Output of a DFT surrogate for possibly hypothetical materials (not simulated directly):

formula & symmetry & method & refractive index anisotropy (Δn) \\
\hline
Sr4Zn3F14 & P-62m & ML-r2SCAN & 0.009 \\
Mg$_2$CON$_2$ & No. 15 & ML-r2SCAN & 0.359 \\
Hf$_5$Cs$_{10}$O$_2$F$_{30}$ & No. 12 & ML-HSE06 & 0.021 \\
CuMnFeO3 & P21/m & ML-HSE06 & 0.314 \\